Machine-learning estimates, not calculations

Pm-3m TiRu(111) on a Pmn2$_{1}$ TaIrTe$_{4}$(001) substrate / estimated r²SCAN+rVV10 / separation work 2 J/m2
I4/mcm Mo5Si3(101) on P63/mmc NiAs(10-10) / estimated r²SCAN+rVV10 / separation work 3.03 J/m2
Fm-3m HfO2(110) on Pnma LaYO3(100) / estimated r²SCAN+rVV10 / separation work 2.32 J/m2
Cmcm CaTi$_{2}$O$_{4}$(001) on a Pm-3m HfRu(100) substrate / estimated r²SCAN+rVV10 / separation work 2.6 J/m2
I4/mcm Ta$_{5}$Si$_{3}$(211) on an Immm RbO(011) substrate / estimated r²SCAN+rVV10 (remark: this method failed a lab check: work of separation) / separation work 0.91 J/m2
Fm-3m Ag(110) on a P4$_{2}$/mnm MgF$_{2}$(100) substrate / estimated r²SCAN+rVV10 (remark: this method failed a lab check: work of separation) / separation work 0.35 J/m2
I4/mmm ZrH2(101) on Fm-3m Cu(100) / estimated r²SCAN+rVV10 / separation work 2.51 J/m2
Fm-3m Ag(110) on a Pnma HfSi(210) substrate / estimated r²SCAN+rVV10 / separation work 2.04 J/m2